Rough figures, taken from calculations and perturbed at random

We ran approximate HSE on the fluorine–calcium complex (FO–CaHf) in monoclinic HfO2 (remark: at or just beyond a band edge in HSE06) and found that its charge-state transition level (1-/2-) referenced to the VBM is 5.57 eV.